# A fitted model's guesses (not simulated directly)

Calculations on SnTa2CS2 in No. 156 with ML-r2SCAN yield a Poisson ratio of 0.269.
With ML-r2SCAN, we obtain for Hf2N2Se in No. 164 a Poisson ratio of 0.276.
Calculations on Y3Rh2PdIn3 in No. 189 with ML-r2SCAN yield a Poisson ratio of 0.363.
Calculations on MnCo2AuTe in No. 123 with ML-r2SCAN yield a Poisson ratio of 0.318.